Properties predicted by machine learning:

ML-r2SCAN gives monoclinic Au3 Co3 Ga4 Rh3 in P2/m, no. 10 a plasmonic quality factor −ε_1/ε_2 at 633 nm of 0.24.
ML-r2SCAN predicts that Ta3TiN2As2 in P3m1 has a plasmonic quality factor −ε_1/ε_2 at 633 nm of 0.05.
ML-r²SCAN+rVV10 gives tetragonal Nb3 S24 Sb4 V9 in P4mm, no. 99 a plasmonic quality factor −ε_1/ε_2 at 633 nm of 0.00.
ML-r2SCAN gives monoclinic Ag3 As2 Ba1 Hf9 Sc6 in C2/m, no. 12 a plasmonic quality factor −ε_1/ε_2 at 633 nm of 0.07.
ML-r2SCAN gives monoclinic Al4 Au1 Zn2 in C2/m, no. 12 a plasmonic quality factor −ε_1/ε_2 at 633 nm of 0.58.
ML-r2SCAN gives orthorhombic Al2 Pt1 in Immm, no. 71 a plasmonic quality factor −ε_1/ε_2 at 633 nm of 1.00.
ML-r2SCAN gives hexagonal Au1 Ge1 Y1 in P6₃/mmc, no. 194 a plasmonic quality factor −ε_1/ε_2 at 633 nm of 0.23.
ML-r2SCAN predicts that monoclinic Ag3 Al1 Au1 in C2/m, no. 12 has a plasmonic quality factor −ε_1/ε_2 at 633 nm of 1.37.
ML-r2SCAN predicts that ScCu4 in I4/m has a plasmonic quality factor −ε_1/ε_2 at 633 nm of 0.19.
ML-r2SCAN predicts that cubic As1 O3 Ra1 in Pm3̄m, no. 221 has a plasmonic quality factor −ε_1/ε_2 at 633 nm of 0.17.
ML-r2SCAN gives tetragonal Li1 Pd3 Ti4 in P4/mmm, no. 123 a plasmonic quality factor −ε_1/ε_2 at 633 nm of 0.33.
ML-r2SCAN predicts that rhombohedral Au4 Cl1 Sc3 in R3̄m, no. 166 has a plasmonic quality factor −ε_1/ε_2 at 633 nm of 0.36.
ML-r²SCAN+rVV10 gives AgSn in P21/m a plasmonic quality factor −ε_1/ε_2 at 633 nm of 1.13.
ML-r2SCAN predicts that hexagonal As4 In3 Sb3 Tb10 Y6 in P6̄2m, no. 189 has a plasmonic quality factor −ε_1/ε_2 at 633 nm of 0.00.
ML-r2SCAN gives monoclinic Ca5 Ga7 Rh12 in Pm, no. 6 a plasmonic quality factor −ε_1/ε_2 at 633 nm of 0.32.
ML-r²SCAN+rVV10 predicts that orthorhombic Au1 Ba2 Bi4 Rh1 in Amm2, no. 38 has a plasmonic quality factor −ε_1/ε_2 at 633 nm of 0.07.
ML-r2SCAN gives tetragonal Be4 In2 O1 in I4/mmm, no. 139 a plasmonic quality factor −ε_1/ε_2 at 633 nm of 0.26.
ML-r2SCAN gives rhombohedral C2 Co3 Sm4 Ta24 Zn1 in R3m, no. 160 a plasmonic quality factor −ε_1/ε_2 at 633 nm of 0.08.
ML-r2SCAN predicts that monoclinic Ca1 Ga1 Mg3 in C2/m, no. 12 has a plasmonic quality factor −ε_1/ε_2 at 633 nm of 0.51.
ML-r2SCAN predicts that orthorhombic Ba1 Co1 Ti1 in Immm, no. 71 has a plasmonic quality factor −ε_1/ε_2 at 633 nm of 0.04.
ML-r2SCAN gives tetragonal Ag1 Al1 Sb4 in I422, no. 97 a plasmonic quality factor −ε_1/ε_2 at 633 nm of 0.09.
ML-r2SCAN gives Mn3IrB2 in C2/m a plasmonic quality factor −ε_1/ε_2 at 633 nm of 0.03.
ML-r2SCAN predicts that orthorhombic ordered ScAl₀.₅Ga₂.₅Ni₃Au₃ in Immm, no. 71 has a plasmonic quality factor −ε_1/ε_2 at 633 nm of 0.25.
ML-r2SCAN gives cubic Ca1 Ir1 in Pm3̄m, no. 221 a plasmonic quality factor −ε_1/ε_2 at 633 nm of 1.20.